monoclinic BaTiS$_3$ in Cc, $\mathrm{V_{S}}$, in the growth that favours it most by ML-r2SCAN+rVV10 with HSE06 band edges (remark: further charges may be stable) => energy of defect formation with the Fermi level at the gap centre -0.46 eV
CuPd(110) on YAlO3(001) (orthorhombic perovskite structure) by ML-r2SCAN+rVV10 with HSE06 band edges => n-type SBH 3.94 eV
orthorhombic TiB in Cmcm by ML-DFT (r2SCAN) => intrinsic resistivity at 300 K 13.7 uOhm cm
tetragonal HfPd$_5$Se in P4/mmm, (001) facet by ML-DFT (r2SCAN) => vacuum work function 5.25 eV
orthorhombic MoO$_3$(100) grown on trigonal MgAl$_2$C$_2$(0001) by ML-r2SCAN+rVV10 with HSE06 band edges => valence band discontinuity ΔE$_v$ (positive if higher in the film) -2.53 eV
Al3O3N in R-3m by ML-DFT (r2SCAN) => high-frequency dielectric constant ε$_∞$ 3.38
cubic Sc$_4$C$_3$ in I-43d by ML-DFT (r2SCAN) => high-frequency dielectric constant ε$_∞$ (r2SCAN) 16.0
orthorhombic VIn$_3$BC$_2$ in Cmcm, (111) facet by ML-DFT (r2SCAN) => E$_{surf}$ 0.55 J m⁻²